Output of a DFT surrogate for materials that may not exist:

AuAl2 on Si(001), with segregated P
functional: ML-r²SCAN
interface energy: 0.94 J m⁻²

Ta2Ni contact on CdSe(10-10)
functional: ML-r²SCAN
interface energy: 0.68 J m⁻²

YC2 contact on O-terminated diamond(100)
functional: ML-r²SCAN
interface energy: -3.84 J m⁻²

NiB contact on AlGaN2(10-10)
functional: ML-r²SCAN
interface energy: 1.47 J m⁻²

Mn5Si3 contact on Ge(111)
functional: ML-r²SCAN
interface energy: 2.29 J m⁻²

ZrNi2Si2 contact on CdS(10-10)
functional: ML-r²SCAN
interface energy: 0.66 J m⁻²

CuAl2 contact on BP(110)
functional: ML-r²SCAN
interface energy: 1.56 J m⁻²

Ti5Sn3 contact on GaSb(110)
functional: ML-r²SCAN
interface energy: 0.31 J m⁻²

Ta2Se contact on BP(001)
functional: ML-r²SCAN
interface energy: 0.64 J m⁻²

NiSi contact on CdS(000-1)
functional: ML-r²SCAN
interface energy: 1.36 J m⁻²

NbCr2 contact on Si(110), with Be segregation
functional: ML-r²SCAN
interface energy: 0.38 J m⁻²

ScPd on ZnO(000-1)
functional: ML-r²SCAN
interface energy: -3.93 J m⁻²

ZrCu5 on Ge(110)
functional: ML-r²SCAN
interface energy: 0.48 J m⁻²

Sn4As3 contact on GaSb(100)
functional: ML-r²SCAN
interface energy: 0.40 J m⁻²

NiGa contact on GaSb(110)
functional: ML-r²SCAN
interface energy: 0.83 J m⁻²

Y2Au contact on ZnSe(001)
functional: ML-r²SCAN
interface energy: -1.72 J m⁻²